# Values estimated by a neural network for possibly hypothetical materials

- Al7BiSe4S8 [P-1], interchange of one S atom and one Se atom, charge: 0: ML-r²SCAN+rVV10 energy cost of swapping two nearby atoms -0.06 eV
- YCu6Te8 [R-3], interchange of one Te atom and one Y atom, charge: 0: ML-r²SCAN+rVV10 energy cost of swapping two nearby atoms 1.76 eV
- boron monophosphide (BP) [F-43m], interchange of one P atom and one B atom, charge: 0: ML-r²SCAN energy cost of swapping two nearby atoms 3.25 eV
- TaNiIn [F-43m], interchange of one In atom and one Ni atom, charge: 0: ML-r²SCAN energy cost of swapping two nearby atoms 3.68 eV
- BaSn2P6N12 [P21212], interchange of one N atom and one Sn atom, charge: 0: ML-r²SCAN energy cost of swapping two nearby atoms 6.30 eV
- ordered In0.25Ga0.75N [Cm], interchange of one Ga atom and one In atom, charge: 0: ML-r²SCAN energy cost of swapping two nearby atoms -0.53 eV
- InZr3Se4 [Pm-3m], interchange of one Zr atom and one Se atom, charge: 0: ML-r²SCAN energy cost of swapping two nearby atoms 3.70 eV
- TiMg [Pm-3m], interchange of one Mg atom and one Ti atom, charge: 0: ML-r²SCAN energy cost of swapping two nearby atoms 0.78 eV
- Sr4Ti2TeO12 [P21], Ti and Sr on each other's sites, charge: 0: ML-r²SCAN energy cost of swapping two nearby atoms 3.51 eV
- RbLu3F10 [Pmma], interchange of one Lu atom and one Rb atom, charge: 0: ML-r²SCAN energy cost of swapping two nearby atoms 2.91 eV
- palladium monoantimonide (PdSb) [Pnma], interchange of one Pd atom and one Sb atom, charge: 0: ML-r²SCAN energy cost of swapping two nearby atoms 2.53 eV
- ordered In0.75Al0.25N [Cm], interchange of one Al atom and one In atom, charge: 0: ML-r²SCAN energy cost of swapping two nearby atoms -0.47 eV